Estimates, from a fitted model

For each compound: ML-estimated fundamental band gap [eV]; ML-estimated tensile modulus [GPa]
RbNaSe = 2.7 28.3
LaAgTe2 = 1.2 55
LiTa3Bi3.76Fe0.24O12 = 2.8 132
MnSnAg2S4 = 1.9 42.3
GdFe3Bi4O12 = 2.2 113
Cu2Sn0.1ZnGe0.9Se4 = 1.3 74
CeAuBrO3 = 2.0 64
tristrontium diantimonide = 1.2 46.8